Estimates, from a fitted model

Columns: ML-estimated ΔH_f [eV per atom]; ML-estimated volume per atom [Å³ per atom]
Sr2LiO4 is -2.3, 13.36
Sn2Na3 is -0.24, 29.6
Ru2PrBr6Cl3 is -1.1, 28.6
CI2 is 0.46, 32.4
Mn2SeO4 is -1.6, 13.63
MgSeH6O7 is -1.3, 9.52
Rh2Br6 is -0.59, 25.5
BaRb4I6 is -1.8, 47.5
PrCa4P2N7 is -1.4, 13.51
Rb3LiSnO3 is -1.6, 23.0
CrN2 is -0.38, 7.92
FeAs4Se7 is -0.18, 23.7
GaH3S3 is -0.47, 17.76
KYCs2Cl6 is -2.5, 34.2
Pd5V is -0.16, 14.49
AuHoBr6 is -1.1, 32.3